Estimates, from a fitted model

compound | ML-estimated atomic volume Ω [Å³ per atom]
Ca$_2$AlPdGe$_{0.02}$Si$_{1.98}$O$_9$Br is 13.68
Ba$_2$GdAsO$_6$ is 14.75
C$_{26}$H$_{12}$Cl$_4$GaO$_2$Mo$_{12}$ is 12.69
Tl$_4$Be$_3$O$_5$ is 16.55
Ca$_8$Al$_6$IN$_{11}$ is 14.73
VZr is 18.51
AlSeO$_2$F$_3$ is 12.73
CaY$_4$Si$_6$O$_{19}$ is 12.77
Ba3YRh2O9 is 14.61
SrCu3InS4 is 20.4
Ge3Cs2HgS8 is 28.0
KMg$_4$P$_3$ is 23.2
Rb$_3$CS$_3$F is 27.0
Ta$_3$CuH$_8$C$_5$O$_2$ is 9.33
ErGe₂Rh is 18.09
Ca$_2$FeSO$_6$ is 12.42
Ba2CCl2O3 is 20.0
BPPb$_6$O$_{10}$ (Pmmn, No. 59) is 16.21
Cs2ScCl5 is 32.4
O6TaTi2 is 10.96
KInI$_3$ is 41.7
CeRu₆Si₆ is 14.41
Sr$_5$Ge$_2$CO$_{11}$ is 14.99
Dy2Mn3Ge5 is 17.42